Task: estimate the ML-r²SCAN0, of the electrons alone, at long wavelengths result for Ge2MgO4Pb (Ama2).
Answer: refractive index (RI) 2.2

Task: estimate the ML-DFT-HSE06 result for beryllium fluoride (P4_2/mnm).
Answer: refractive index (RI) 1.36